Q: What does ML-r2SCAN+rVV10 give for the KF(H2O)2 bilayer (remark: this method failed a lab check)?
A: The work of separation is 0.56 J/m².

Task: estimate the ML-r2SCAN+rVV10 result for the OsSe2 bilayer (remark: this method failed a lab check).
Answer: work of separation 0.44 J/m²